1. rutile ruthenium dioxide (101) on a hexagonal lanthanum fluoride selenide (10-12) substrate: ML-r2SCAN+rVV10 with HSE06 band edges (remark: this method failed a lab check) hole barrier height 1.19 eV
2. rhombohedral nickel subsulfide (10-11) on a cubic carbon (100) substrate: ML-r2SCAN+rVV10 with HSE06 band edges (remark: this method failed a lab check) hole barrier height 1.16 eV